Compound & Theory & Remark & Separation work [J/m²] \\
\hline
WO$_{3}$(001) with a 1T'-MoTe$_{2}$(001) overlayer & ML-r²SCAN+rVV10 & this method failed a lab check & 0.31 \\
R-3c Ga2O3(01-12) on R-3c Ba3W2O9(11-23), fit 3 & ML-r²SCAN+rVV10 & this method failed a lab check & 0.96 \\